ML estimates for possibly hypothetical materials:

PtSn2 on Ge(001) by ML-r2SCAN → interface energy 0.72 J/m²
TaAl3 on O-terminated diamond(001) by ML-r2SCAN → interface energy -3.64 J/m²
Si(111) covered by La3S4, with segregated Sc by ML-r2SCAN → interface energy 0.31 J/m²
ZnS(110) covered by Ti2Ga by ML-r2SCAN → interface energy 0.10 J/m²